Predictions of a model fitted to DFT for possibly hypothetical materials

At the ML-r2SCAN+U level, Cu1 O6 Sb1 W1 (No. 2) shows a hole mass of 6.6 m_e.

At the ML-r2SCAN with HSE06's shift level, amorphous Al83Si17 oxynitride with 29% N (remark: a learned potential made the glass; this method failed a lab check) shows a predicted Tauc gap of 4.91 eV.

At the ML-HSE06 level, NiUS6 (P-1) shows a predicted band gap of 1.45 eV.

At the ML-r2SCAN with HSE06 band edges level, Li_Mg in Mg2 O3 Zn1 (No. 164) (remark: further charges may be stable) shows a transition level above valence band (0/-1) of 0.92 eV.

According to ML-r2SCAN, Rb8Be3SnCl16 (C2/m) has an electronic permittivity by r2SCAN of 2.58.

At the ML-r2SCAN level, the B2 C1 Re2 (100) surface (No. 111) shows a surface energy of 3.30 J/m2.

At the ML-RPBE level, the (001) surface of ErRh3Ge2 (Imma) shows an adsorption energy of H by RPBE of -0.50 eV.

At the ML-r2SCAN level, Mg2GePdO6 (P21212) shows a static permittivity of 11.0.

At the ML-optB86b-vdW level, the (101) surface of GeTe3 (P21/m) shows a surface energy of 0.25 J/m2.

At the ML-PBEsol+U level, Lu2 O7 Pb2 (No. 227) shows an electronic permittivity of 5.81.

According to ML-r2SCAN, the (10-11) surface of Mg4Pt2Ag (R-3m) has a work function of 3.58 eV.

According to ML-HSE06, barium indate (No. 15) has an energy of formation of -2.07 eV/atom.

At the ML-r2SCAN+rVV10 with HSE06 band edges level, Ti3Se4(10-10) on CuCrO2(11-20) (remark: this method failed a lab check) shows an electron barrier of 1.37 eV.

According to ML-r2SCAN, Cr1 Ni14 V1 (No. 26) has a shear modulus of 92 GPa.

According to ML-r2SCAN, Cd2 Cl5 Rb1 (No. 11) has an electronic permittivity of 3.04.

At the ML-r2SCAN level, amorphous (SiO2)0.571(MgO)0.33(Y2O3)0.071(Al2O3)0.027 (remark: a learned potential made the glass) shows a formation energy of -3.06 eV/atom.